Rough figures, taken from calculations and perturbed at random

Calculations on vanadium diffusing interstitially in monoclinic ZrO2 [P21/c, #14] (doubly positive, unpaired electrons: 3) with approximate r2SCAN meta-GGA yield a migration barrier (along [1 0 1]) of 2.34 eV.
Calculations on a pair made of zirconium replacing aluminum and silicon replacing aluminum in w-AlN with approximate HSE06 hybrid DFT yield a binding energy (positive if they attract) (Si_Al(+1) + Zr_Al(+1) → Si_Al–Zr_Al(+2)) of -0.92 eV.
Calculations on Lu on Hf's site next to interstitial F in monoclinic HfO2 [P21/c] with approximate HSE06 hybrid DFT (remark: the host may rearrange around Lu_Hf–F_i(-1); Lu_Hf–F_i can rearrange into a lower defect) yield a transition level below conduction band (-1/-2) of 3.86 eV.
Calculations on a pair made of beryllium in an interstitial position and arsenic replacing nitrogen in wurtzite GaN [P63mc, #186] with approximate HSE06 hybrid DFT (remark: the host may rearrange around As_N–Be_i(0)) yield a transition level below conduction band (+2/0) of -0.03 eV.
Calculations on sulfur diffusing interstitially in rhombohedral YOF [R-3m, #166] (doubly positive) with approximate r2SCAN meta-GGA (remark: In r2SCAN a form with the displaced host atom further from the guest, or the host further rearranged, lies up to 0.6 eV below the lowest compact form; In r2SCAN the search met a form with two or more host atoms on other elements' sites, 2.3 eV under the path's top) yield a migration barrier (within the (0 0 1) plane) of 1.54 eV.
Calculations on Zn migration by the vacancy mechanism in Ti [P63/mmc] (hcp, on Ti's site, paired with a vacancy of Ti) with approximate r2SCAN meta-GGA yield a migration barrier (within the (0 0 1) plane) of 0.68 eV.
With approximate HSE06 hybrid DFT, we obtain for a pair made of an oxygen vacancy defect and hafnium replacing aluminum in alpha-Al2O3 [R-3c, #167] a transition level above valence band (-2/-3) of 8.01 eV.
Calculations on vacancy-assisted diffusion of substitutional germanium on silicon sites in 3C-SiC [F-43m, #216] (singly negative, unpaired electrons: 3) with approximate r2SCAN meta-GGA (remark: If the spin changes on the way, to 1 unpaired electrons, the barrier in r2SCAN could be as low as 3.52 eV; If the spin changes on the way, to 1 unpaired electrons, the barrier in HSE06 could be as low as 3.47 eV) yield a migration barrier (in all three dimensions) of 3.94 eV.
Calculations on a pair made of lithium in an interstitial position and a silicon vacancy defect in low quartz (SiO2) with approximate HSE06 hybrid DFT (remark: the host may rearrange around v_Si–Li_i(+1)) yield a binding energy (positive if they attract) (v_Si(0) + Li_i(+1) → v_Si–Li_i(+1)) of 0.07 eV.
Calculations on a pair made of tin replacing zinc and silver replacing zinc in wurtzite ZnO [P63mc, #186] with approximate HSE06 hybrid DFT yield a transition level above valence band (+2/+1) of 0.38 eV.
Calculations on cobalt diffusing interstitially in zinc-blende GaAs [F-43m, #216] (singly positive, unpaired electrons: 2) with approximate r2SCAN meta-GGA (remark: The search reached its limit of time before it had tried every likely hop, so a lower path is likelier than usual) yield a migration barrier (in all three dimensions) of 0.78 eV.
Calculations on a pair made of lanthanum replacing hafnium and boron replacing silicon in hafnon (HfSiO4) with approximate HSE06 hybrid DFT yield a binding energy (positive if they attract) (B_Si(-1) + La_Hf(-1) → B_Si–La_Hf(-2)) of 0.15 eV.
Calculations on Al on Zn's site next to Li on Zn's site in zinc-blende ZnSe [F-43m] with approximate HSE06 hybrid DFT yield a binding energy (positive if they attract) (between neutral defects) of 3.09 eV.
With approximate HSE06 hybrid DFT, we obtain for Sc on Hf's site next to interstitial H in HfZrO4 [Pc] (an ordered alloy) a binding energy (positive if they attract) (Sc_Hf(-1) + H_i(-1) → Sc_Hf–H_i(-2)) of -0.03 eV.
With approximate r2SCAN meta-GGA, we obtain for fluorine diffusing interstitially in fcc Al [Fm-3m, #225] a migration barrier (in all three dimensions) of 0.33 eV.
Calculations on a pair made of an oxygen vacancy defect and hafnium replacing aluminum in rhombohedral AlLaO3 [R-3c, #167] with approximate HSE06 hybrid DFT yield a transition level above valence band (0/-1) of 4.98 eV.